Within ML-r2SCAN, Sc4IrAl3 (#47) is found to have a plasma frequency of 3.14 eV.
Ti3Sc2Ge3 (P63/mcm) was studied in ML-r2SCAN, where its plasma frequency equals 1.85 eV.
Within ML-r2SCAN, Ag2Sn15As12Pd (R-3m) is found to have a plasma frequency of 3.64 eV.
Ti2Co5Al (#141) was studied in ML-r2SCAN, where its plasma frequency equals 2.72 eV.
Ga3Mg3Rh2Al (P-62m) was studied in ML-r2SCAN, where its plasma frequency equals 4.96 eV.
Within ML-r2SCAN, Hf6Ta9Cd10N5 (#164) is found to have a plasma frequency of 3.23 eV.
Within ML-r2SCAN, Sc2OsSn (#11) is found to have a plasma frequency of 2.73 eV.
Within ML-r²SCAN+rVV10, Sn3Bi6As3Se17 (#186) is found to have a plasma frequency of 1.17 eV.